Machine-learning estimates, not calculations

surrogate r2SCAN+rVV10 gives I4/mmm Pt2Si(101) on Fm-3m Co2FeAl(111) a work of separation of 4.2 J/m². surrogate r2SCAN+rVV10 predicts that a film of Ti₂GaN(0001) [P6₃/mmc] on TaRu(110) [P4/mmm] has a work of separation of 5.3 J/m².